Within an ML model of the study of a defect (r2SCAN, against HSE06's band edges), Se_Sb in Cr2LaSbO9 (C2/c, #15) (remark: further charges may be stable) is found to have a defect formation energy at mid-gap under the most favorable growth conditions of 0.87 eV.

Within an ML model of the study of a defect (r2SCAN, against HSE06's band edges), Br_i in calcium indate (CaIn2O4) (Fd-3m, #227) (remark: further charges may be stable) is found to have a defect formation energy at mid-gap under the most favorable growth conditions of 3.97 eV.

Within an ML model of the study of a defect (r2SCAN+rVV10, against HSE06's band edges), O_i in CaNaI3 (R-3, #148) (remark: further charges may be stable) is found to have a defect formation energy at mid-gap under the most favorable growth conditions of 2.05 eV.

Within an ML model of the study of a defect (r2SCAN, against HSE06's band edges), H_i in sodium tantalate (NaTaO3) (Pnma, #62) (remark: further charges may be stable) is found to have a defect formation energy at mid-gap under the most favorable growth conditions of -0.11 eV.

N on Te's site in Ag2CdSiTe2Se2 (C2) (in the growth that favours it most) was studied in ML-r2SCAN+rVV10 with HSE06 band edges (remark: further charges may be stable), where its formation energy with the Fermi level at midgap equals 3.19 eV.

Hg on Te's site in Ca2HgTe3 (Cc) (in the growth that favours it most) was studied in ML-r2SCAN+rVV10 with HSE06 band edges (remark: further charges may be stable), where its formation energy with the Fermi level at midgap equals 1.93 eV.

Within ML-r2SCAN with HSE06 band edges, Sn_P in ordered BeGeAs0.5P1.5 (C2, #5) (under the most favorable growth conditions for the defect) (remark: further charges may be stable) is found to have a formation energy with the Fermi level at midgap of 1.82 eV.

Li_Zn in GaZnCuSe3 (Cm, #8) (under the most favorable growth conditions for the defect) was studied in ML-r2SCAN with HSE06 band edges (remark: further charges may be stable), where its formation energy with the Fermi level at midgap equals -0.06 eV.

Interstitial Cl in MgHg3S4 (P-43m) was studied in an ML model of the study of a defect (r2SCAN+rVV10, against HSE06's band edges) (remark: further charges may be stable), where its defect formation energy at mid-gap under the most favorable growth conditions equals 1.49 eV.

Ge_P in CaGeP2 (I-42d, #122) (under the most favorable growth conditions for the defect) was studied in ML-r2SCAN with HSE06 band edges (remark: further charges may be stable), where its formation energy with the Fermi level at midgap equals 1.08 eV.

S_Se in TeSe (P1, #1) (under the most favorable growth conditions for the defect) was studied in ML-r2SCAN+rVV10 with HSE06 band edges (remark: further charges may be stable), where its formation energy with the Fermi level at midgap equals 0.12 eV.

Within an ML model of the study of a defect (r2SCAN, against HSE06's band edges), Cr on Ga's site in ZnGa3ON3 (P1) (remark: further charges may be stable) is found to have a defect formation energy at mid-gap under the most favorable growth conditions of 1.05 eV.

N_O in Bi2Sb2S3O3 (C2/m, #12) (under the most favorable growth conditions for the defect) was studied in ML-r2SCAN with HSE06 band edges (remark: further charges may be stable), where its formation energy with the Fermi level at midgap equals 2.35 eV.

Within an ML model of the study of a defect (r2SCAN+rVV10, against HSE06's band edges), Si on P's site in PbP2N4 (Pna21) (remark: further charges may be stable) is found to have a defect formation energy at mid-gap under the most favorable growth conditions of 0.65 eV.

Ru_i in Hf8Ba16SiC7O48 (P-3, #147) was studied in an ML model of the study of a defect (r2SCAN, against HSE06's band edges) (remark: further charges may be stable), where its defect formation energy at mid-gap under the most favorable growth conditions equals 4.40 eV.

Within an ML model of the study of a defect (r2SCAN, against HSE06's band edges), interstitial Si in K3Rb3Al4C9 (Pnma) (remark: further charges may be stable) is found to have a defect formation energy at mid-gap under the most favorable growth conditions of 3.12 eV.